Estimates for ideal, clean interfaces

estimated r²SCAN+rVV10 run on P213 RhSi(111) deposited on P63/mmc WSe2(0001) (remark: this method failed a lab check: work of separation) finished: work of separation = 1.1 J/m²
estimated r²SCAN+rVV10 run on P63/mmc Ti2GaC(0001) deposited on P63/mmc Pm(0001) finished: work of separation = 3.1 J/m²
estimated r²SCAN+rVV10 run on film of Tl(0001) on ZrN(110) (remark: this method has passed no lab check, and failed one on pairs that react) finished: work of separation = 1.6 J/m²
estimated r²SCAN+rVV10 run on P4/mmm MnIr(110) deposited on P-4m2 AlGaAs2(100) [zincblende (110)] (remark: this method failed a lab check: work of separation) finished: work of separation = 2.6 J/m²
estimated r²SCAN+rVV10 run on film of Pt3Sn(111) on ThO2(110) (remark: this method failed a lab check: a work of adhesion's change between two substrates) finished: work of separation = 1.1 J/m²
estimated r²SCAN+rVV10 run on Pm-3m MgPd(111) deposited on Fm-3m CaF2(111) (remark: this method failed a lab check: work of separation) finished: work of separation = 0.5 J/m²
estimated r²SCAN+rVV10 run on I4/mcm Nb5Ge3(211) deposited on Fm-3m Ni(100) finished: work of separation = 4.2 J/m²
estimated r²SCAN+rVV10 run on Cmcm YGe(001) deposited on Pm-3m CoAl(110) finished: work of separation = 2.6 J/m²
estimated r²SCAN+rVV10 run on Fm-3m HoS(100) on Pm-3m PrHg(111) finished: work of separation = 1.3 J/m²
estimated r²SCAN+rVV10 run on Pm-3m YZn(111) deposited on R-3 NiTiO3(0001) (remark: this method failed a lab check: work of separation) finished: work of separation = 3.3 J/m²
estimated r²SCAN+rVV10 run on P63/mmc Cr2AlC(0001) on Cmcm Y3Ge4(001) finished: work of separation = 3.3 J/m²
estimated r²SCAN+rVV10 run on R-3m Pt3Te4(0001) deposited on R-3m CuInO2(01-12) (remark: this method failed a lab check: work of separation) finished: work of separation = 0.6 J/m²
estimated r²SCAN+rVV10 run on Pm-3m ZrRh3(100) on Fm-3m CdF2(110) (remark: this method failed a lab check: work of separation) finished: work of separation = 2.1 J/m²
estimated r²SCAN+rVV10 run on Im-3m W(110) deposited on Fmmm Rb2P3(001) (remark: this method failed a lab check: work of separation) finished: work of separation = 0.5 J/m²
estimated r²SCAN+rVV10 run on P63/mmc Re(10-11) deposited on P63/mmc Be(10-10) finished: work of separation = 5.2 J/m²
estimated r²SCAN+rVV10 run on Pm-3n Nb3Ge(100) deposited on Fm-3m TaC(100) finished: work of separation = 3 J/m²
estimated r²SCAN+rVV10 run on Pnma NiSi(111) deposited on Fm-3m Ni(100) finished: work of separation = 4.8 J/m²
estimated r²SCAN+rVV10 run on I41/amd WB(001) deposited on Fd-3m LiGa(100) finished: work of separation = 2.5 J/m²
estimated r²SCAN+rVV10 run on I4/mcm Zr2Si(001) on Fd-3m Ge(100) (remark: this method failed a lab check: work of separation) finished: work of separation = 3 J/m²
estimated r²SCAN+rVV10 run on Pt(111) on TiB(210) (FeB structure) (remark: this method has passed no lab check, and failed one on pairs that react) finished: work of separation = 5.4 J/m²
estimated r²SCAN+rVV10 run on I4/m Hf5Te4(110) deposited on I4/mmm VNi3(001) finished: work of separation = 2.5 J/m²
estimated r²SCAN+rVV10 run on Fddd Sc2S3(001) deposited on Fm-3m CeO2(110) finished: work of separation = 1.1 J/m²
estimated r²SCAN+rVV10 run on Cmcm CaAg(111) deposited on P6/mmm AlB2(0001) finished: work of separation = 2.2 J/m²
estimated r²SCAN+rVV10 run on Fm-3m Au(111) deposited on Pnma ThS2(100) (remark: this method failed a lab check: work of separation) finished: work of separation = 0.7 J/m²
estimated r²SCAN+rVV10 run on Fm-3m Rb2TeCl6(110) on P-3m1 ThCu2P2(10-11) finished: work of separation = 0.8 J/m²
estimated r²SCAN+rVV10 run on P63/mmc Ti2InN(10-10) deposited on P42/mnm IrO2(100) finished: work of separation = 4 J/m²
estimated r²SCAN+rVV10 run on Pm-3m TiTc(100) deposited on Pm-3m CsPbBr3(110) (remark: this method failed a lab check: work of separation) finished: work of separation = 1.2 J/m²
estimated r²SCAN+rVV10 run on Cu3Au(111) on PdSi(011) (MnP structure) (remark: this method has passed no lab check, and failed one on pairs that react) finished: work of separation = 2.7 J/m²
estimated r²SCAN+rVV10 run on Pmmn Cu3Al(021) on P42/ncm AuI(001) (remark: this method failed a lab check: work of separation) finished: work of separation = 0.5 J/m²
estimated r²SCAN+rVV10 run on Fm-3m Pd(111) deposited on Pm-3m TmIn3(111) finished: work of separation = 3.5 J/m²
estimated r²SCAN+rVV10 run on Pm-3m TaIr3(100) on Fm-3m InTe(100) finished: work of separation = 2.6 J/m²
estimated r²SCAN+rVV10 run on P-3m1 PtSe2(0001) deposited on C2 Ni5Ge3(100) finished: work of separation = 1.4 J/m²